Calculated results with some random noise added

approximate hybrid DFT (HSE06) run on ferroelectric orthorhombic HfO2, pair made of a H interstitial and an O self-interstitial finished: E(-3/-1) - E_VBM = 4.25 eV
approximate hybrid DFT (HSE06) run on zircon-type HfSiO4, pair made of Al incorporated on the Si sublattice and Ti incorporated on the Hf sublattice finished: E(0/+1) - E_VBM = 0.45 eV
approximate hybrid DFT (HSE06) run on ordered Hf0.5Zr0.5O2 in No. 7, pair made of F incorporated on the O sublattice and W incorporated on the Hf sublattice, an ordered alloy finished: E(-1/0) - E_VBM = 4.92 eV
approximate hybrid DFT (HSE06) run on 4H-SiC in No. 186, silicon divacancy (remark: v_Si–v_Si(-2) can rearrange into a lower defect; v_Si–v_Si(-3) can rearrange into a lower defect; the host may rearrange around v_Si–v_Si(-3)) finished: E(-3/-2) - E_VBM = 2.59 eV
approximate hybrid DFT (HSE06) run on rhombohedral LaAlO3 in R-3c, Sr on La's site finished: E(0/+1) - E_VBM = 0.01 eV
approximate hybrid DFT (HSE06) run on low quartz (SiO2), pair made of Zr incorporated on the Si sublattice and a Si vacancy (remark: a lower state of Zr_Si–v_Si(+1) may be missing; Zr_Si–v_Si can rearrange into a lower defect) finished: E(0/+1) - E_VBM = 1.23 eV
approximate hybrid DFT (HSE06) run on monoclinic ZrO2 in No. 14, pair made of Nb incorporated on the Zr sublattice and Si incorporated on the Zr sublattice finished: E(+1/+2) - E_VBM = 1.26 eV
approximate hybrid DFT (HSE06) run on alpha-Al2O3 in R-3c, Ga on Al's site next to a vacancy of Al (remark: Ga_Al–v_Al can rearrange into a lower defect) finished: E(-2/-1) - E_VBM = 1.68 eV
approximate hybrid DFT (HSE06) run on zinc-blende GaAs in No. 216, pair made of a Ga-on-As antisite and a Ga-on-As antisite finished: E(0/+1) - E_VBM = 0.38 eV
approximate hybrid DFT (HSE06) run on α-Ge, pair made of a substitutional Ga impurity and a substitutional Ga impurity (remark: Ga_Ge–Ga_Ge(0) may not be converged; Ga_Ge–Ga_Ge(-1) may not be converged) finished: E(-1/0) - E_VBM = 0.48 eV
approximate hybrid DFT (HSE06) run on cubic diamond (C), pair made of a substitutional Al impurity and a C self-interstitial finished: E(-2/-1) - E_VBM = 3.65 eV
approximate hybrid DFT (HSE06) run on α-quartz GeO2 in No. 152, pair made of Hf incorporated on the Ge sublattice and Si incorporated on the Ge sublattice finished: E(0/+1) - E_VBM = -0.09 eV
approximate hybrid DFT (HSE06) run on magnesium oxide (MgO) in No. 225, pair made of Li incorporated on the Mg sublattice and an O vacancy finished: E(-1/0) - E_VBM = 4.7 eV
approximate hybrid DFT (HSE06) run on wurtzite AlN, pair made of Be incorporated on the Al sublattice and a N vacancy (remark: at or just beyond a band edge in HSE06) finished: E(-2/-1) - E_VBM = 5.62 eV
approximate hybrid DFT (HSE06) run on hexagonal La2O3, pair made of Si incorporated on the La sublattice and a La vacancy (remark: the host may rearrange around Si_La–v_La(-4); Si_La–v_La(-4) may not be converged; Si_La–v_La can rearrange into a lower defect) finished: E(-4/-2) - E_VBM = 4.43 eV
approximate hybrid DFT (HSE06) run on calcium fluoride (CaF2) in No. 225, pair made of a F self-interstitial and a F self-interstitial finished: E(-1/0) - E_VBM = 1.97 eV
approximate hybrid DFT (HSE06) run on cubic BAs in No. 216, pair made of C incorporated on the As sublattice and a H interstitial finished: E(-1/0) - E_VBM = 1.74 eV
approximate hybrid DFT (HSE06) run on wurtzite GaN, pair made of B incorporated on the Ga sublattice and Li incorporated on the Ga sublattice (remark: the host may rearrange around B_Ga–Li_Ga(+1)) finished: E(0/+1) - E_VBM = 0.83 eV
approximate hybrid DFT (HSE06) run on h-BN in No. 194, pair made of a B vacancy and a H interstitial finished: E(-2/-1) - E_VBM = 3.58 eV
approximate hybrid DFT (HSE06) run on cubic Sc2O3 in No. 206, pair made of N incorporated on the O sublattice and an O vacancy finished: E(0/+1) - E_VBM = 3.52 eV